These calculated values have been blurred a little, so none is exact

With approximate hybrid DFT (HSE06), we obtain for Zn on Al's site next to a vacancy of N in wurtzite AlN (space group P63mc) a transition level above valence band (-1/-2) of 5 eV.